These calculated values have been blurred a little, so none is exact

[approximate DFT-HSE06] low quartz (silica), magnesium–aluminum complex (MgSi–AlSi) (remark: the host may rearrange around Al_Si–Mg_Si(+1); the host may rearrange around Mg_Si(+1); a lower state of Mg_Si(+1) may be missing): association energy for Al_{Si}^× + Mg_{Si}^• ⇌ (Al_{Si}–Mg_{Si})^• (energy released on pairing) = 1.89 eV
[approximate DFT-HSE06] α-Al2O3 (R-3c), Ca on Al's site next to La on Al's site: association energy for neutral pair from neutral constituents (energy released on pairing) = 0.3 eV
[approximate DFT-HSE06] 4H-silicon carbide, vacancy–gallium complex (VSi–GaSi) (remark: Ga_Si–v_Si(-1) can rearrange into a lower defect; Ga_Si–v_Si can rearrange into a lower defect; v_Si can rearrange into a lower defect): association energy for Ga_{Si}′ + V_{Si}^× ⇌ (Ga_{Si}–V_{Si})′ (energy released on pairing) = -0.33 eV
[approximate DFT-HSE06] wurtzite zinc oxide (P6_3mc), zinc–sulfur complex (Zn_{i}–S_{O}): association energy for E_F = E_v + E_g/2 (energy released on pairing) = 0.45 eV
[approximate DFT-HSE06] diamond cubic silicon (Fd-3m), nitrogen–germanium complex (N_{i}–Ge_{Si}): association energy for Ge_{Si}^× + N_{i}′ ⇌ (Ge_{Si}–N_{i})′ (energy released on pairing) = -0.57 eV
[approximate DFT-HSE06] 2H-WS2 (P63/mmc), Nb on W's site next to interstitial H: association energy for neutral pair from neutral constituents (energy released on pairing) = 1.34 eV
[approximate DFT-HSE06] zinc-blende GaAs (F-43m), Cu on Ga's site next to Sn on Ga's site: association energy for Cu_{Ga}′′ + Sn_{Ga}^• ⇌ (Cu_{Ga}–Sn_{Ga})′ (energy released on pairing) = 0.78 eV
[approximate DFT-HSE06] beta-silicon nitride (P6_3/m), vacancy–germanium complex (VN–GeSi): association energy for n-type limit, E_F = E_c (energy released on pairing) = 0.08 eV
[approximate DFT-HSE06] cassiterite (tin dioxide), zinc–nitrogen complex (ZnSn–NO): association energy for n-type limit, E_F = E_c (energy released on pairing) = -0.44 eV
[approximate DFT-HSE06] rocksalt magnesium oxide, scandium–aluminum complex (ScMg–AlMg): association energy for Al_{Mg}^• + Sc_{Mg}^× ⇌ (Al_{Mg}–Sc_{Mg})^• (energy released on pairing) = 0.14 eV
[approximate DFT-HSE06] monoclinic HZO (HfZrO4) (Pc), oxygen–oxygen complex (O_{i}–O_{i}), ordered alloy phase (remark: the host may rearrange around O_i–O_i(+4); O_i–O_i(+4) may not be converged; the host may rearrange around O_i(+2)): association energy for Fermi level at the host's own trapped hole's level (energy released on pairing) = 0.4 eV
[approximate DFT-HSE06] monoclinic IGZO (InGaZnO4) (P2/m), vacancy–lithium complex (VO–LiZn), ordered alloy phase: association energy for Li_{Zn}′ + V_{O}^× ⇌ (Li_{Zn}–V_{O})′ (energy released on pairing) = -0.24 eV
[approximate DFT-HSE06] tetragonal strontium titanate (I4/mcm), hydrogen–vacancy complex (H_{i}–V_{O}) (remark: sensitive to the host's soft mode; the perfect host can distort, which the reference lacks): association energy for V_{O}^•• + H_{i}^• ⇌ (V_{O}–H_{i})^••• (energy released on pairing) = -0.38 eV
[approximate DFT-HSE06] monoclinic zirconia (P2_1/c), niobium–magnesium complex (NbZr–MgZr): association energy for Mg_{Zr}′′ + Nb_{Zr}^• ⇌ (Mg_{Zr}–Nb_{Zr})′ (energy released on pairing) = 0.69 eV
[approximate DFT-HSE06] monoclinic HfO2 (P21/c), C on O's site next to N on O's site (remark: a level of C_O–N_O may be missing): association energy for C_{O}′′ + N_{O}′ ⇌ (C_{O}–N_{O})′′′ (energy released on pairing) = -0.67 eV
[approximate DFT-HSE06] wurtzite aluminum nitride, zirconium–oxygen complex (ZrAl–ON): association energy for neutral pair from neutral constituents (energy released on pairing) = 1.29 eV